Neural-network predictions (not calculations):

ML-r2SCAN+U gives olivine-type cobalt(III) phosphate (remark: without LO-TO splitting) a highest zone-center phonon of 1156 cm⁻¹.
ML-r2SCAN with HSE06 band edges gives Nb3Te on c-BN(110) (remark: this method failed a lab check) an electron barrier of 3.07 eV.
ML-r2SCAN with HSE06 band edges gives an aluminum antisite on the vanadium site in aluminium vanadate (AlVO4) (P2/c) (in the growth that favours it most) (remark: further charges may be stable) a formation energy with Fermi level in mid gap of 2.55 eV.
ML-r2SCAN gives Ir in dilute solid solution in platinum (Pt) (Fm-3m) a heat of solution from its element of 0.07 eV.
ML-r2SCAN+rVV10 predicts that Li2Ca12ScAlO16 (I-4) has a shear modulus of 73 GPa.
ML-r2SCAN gives Ta2O5-La2O3-Nb2O5 glass (32 mol% La2O3 and 23 mol% Nb2O5, balance Ta2O5) (remark: a learned potential made the glass) a static dielectric constant of 20.5.
ML-r2SCAN predicts that silicon strontium titanium oxide glass (Sr/(Si+Sr+Ti) = 0.1, Ti/(Si+Sr+Ti) = 0.08) (remark: a learned potential made the glass) has a predicted gap with tail states of 3.40 eV.
ML-r2SCAN+rVV10 predicts that Fd-3m C(110) on P-4m2 InGaAs2(100) [zincblende (110)], fit 2 (remark: this method failed a lab check) has a work of separation of 2.56 J/m².
ML-r2SCAN on a learned potential's paths gives carbon diffusion via vacancies in zirconium carbide (ZrC) (Fm-3m) (path: the easiest) a migration barrier of 4.24 eV.
ML-r2SCAN gives TiRh3 on CdZnTe2(001) an interface energy of 0.68 J/m².
ML-r2SCAN+rVV10 predicts that a monoclinic YNbO4(010)/cubic GaP(100) junction, coincidence cell 2 (remark: this method failed a lab check) has a work of separation of 0.83 J/m².
ML-r2SCAN+rVV10 with HSE06 band edges predicts that the cubic BaO(100)/rhombohedral Ca2AsI(0001) interface has a valence offset (film less substrate) of 0.96 eV.
ML-r2SCAN with HSE06's shift gives Ge37Si10Te53 glass (remark: a learned potential made the glass; this method failed a lab check) a predicted Tauc gap of 0.53 eV.
ML-r2SCAN+rVV10 with HSE06 band edges gives monolayer GeS supported on Cd(0001) (remark: this method failed a lab check) an electron barrier of 0.75 eV.
ML-r2SCAN+rVV10 predicts that Cu3In3SiSe8 (P-4) has a bulk modulus of 54 GPa.
ML-r2SCAN predicts that Al3V4Pd(10-11) surface (R-3m) has a work function of 4.12 eV.
ML-HSE06 predicts that the (01-12) surface of RbLuS2 (R-3m) (from the bulk band edges) has an ionization energy of 5.17 eV.
ML-HSE06 on a learned potential's paths gives calcium diffusion via vacancies in calcium plumbate (Ca2PbO4) (P4_122) (ion charge: 2, path: the easiest) a migration barrier of 0.90 eV.
ML-r2SCAN+rVV10 predicts that a neutral indium vacancy defect in CsInSb (C2/m) (In-rich) has a formation energy of 1.49 eV.
ML-r2SCAN gives Al4CdGaP7 (I-4) (temperature: 300) a mean lattice thermal conductivity with one isotope of each element at 300 K by the Boltzmann equation in r2SCAN of 17.9 W/(m K).
ML-RPBE predicts that SrAu8Bi3(11-20) surface (R3m) has a work function of 4.19 eV.
ML-r2SCAN with hybrid band edges predicts that the a-Sn0.8Ga0.2O1.9/InAs insulator-semiconductor interface (remark: a learned potential made the glass; this method failed a lab check) has an electron barrier of 0.25 eV.
ML-r2SCAN+rVV10 predicts that C12H15ClN2O2S (P-1) has a hole mass of 10.3 m_e.
ML-HSE06 predicts that PdPt2P6 (Pbca) has a predicted band gap of 0.83 eV.